Estimates, from a fitted model

# ML-estimated highest phonon frequency [cm-1]
LiSi6 = 506
BaGe2Pb2 = 163
Hf0.54Zr0.46SiO4 = 1030
BeTe2Br = 528
FeTe3H = 886
Sn2V2Se7 = 298
B2CYb = 1222
SnCd2SiAs4 = 393